Surrogate-model predictions

formula & theory & remark & work per unit area to separate the interface into two free surfaces [J/m²] \\
\hline
I-42m Cu2ZnGeSe4(001) on Fddd Ag2SO4(011) & ML-r2SCAN+rVV10 & - & 0.77 \\
Fm-3m KI(100) on Ia-3 Sc2O3(100) & ML-r2SCAN+rVV10 & - & 0.73 \\
rhombohedral LiTaO$_{3}$ (11$\bar{2}$0)/trigonal CaMg$_{2}$Sb$_{2}$ (10$\bar{1}$1) interface & ML-r2SCAN+rVV10 & - & 1.12 \\
monoclinic Pt$_{3}$Si (10$\bar{1}$)/CsCl-type PrMg (110) interface & ML-r2SCAN+rVV10 & - & 3.56 \\
cubic Nb$_{3}$Sn (100)/cubic NaCl (100) interface & ML-r2SCAN+rVV10 & this method failed a lab check: work of separation & 0.61 \\
hexagonal PtSn (10$\bar{1}$0)/hexagonal CaAgAs (10$\bar{1}$0) interface & ML-r2SCAN+rVV10 & this method failed a lab check: work of separation & 1.46 \\
orthorhombic HfSi$_{2}$ (001)/rhombohedral Fe$_{2}$O$_{3}$ (01$\bar{1}$2) interface & ML-r2SCAN+rVV10 & this method failed a lab check: work of separation & 2.1 \\
trigonal SrMg$_{2}$As$_{2}$ (10$\bar{1}$1)/rhombohedral Sr$_{2}$NI (0001) interface & ML-r2SCAN+rVV10 & - & 0.22 \\
rhombohedral Ga$_{2}$O$_{3}$ (10$\bar{1}$1)/tetragonal Sr$_{4}$P$_{2}$O (001) interface & ML-r2SCAN+rVV10 & - & 1.75 \\
hexagonal MnSb (10$\bar{1}$0)/cubic RhSi (110) interface & ML-r2SCAN+rVV10 & - & 1.85 \\
fluorite-type PtIn$_{2}$ (110)/tetragonal FePt (100) interface & ML-r2SCAN+rVV10 & - & 3.22 \\
cubic YB$_{12}$ (100)/tetragonal SrO$_{2}$ (001) interface & ML-r2SCAN+rVV10 & this method failed a lab check: work of separation & 3.59 \\
trigonal Ta$_{2}$C (10$\bar{1}$0)/β-Mn-type Mo$_{3}$Al$_{2}$C (100) interface & ML-r2SCAN+rVV10 & - & 5.81 \\
P4/mbm Mo3B2(201) on Fmmm Rb2P3(111) & ML-r2SCAN+rVV10 & this method failed a lab check: work of separation & 1.35 \\
cubic BaS (100)/chalcopyrite CuInTe$_{2}$ (110) interface & ML-r2SCAN+rVV10 & - & 0.4 \\
tetragonal PdS (110)/cubic ZnS (110) interface & ML-r2SCAN+rVV10 & - & 0.37 \\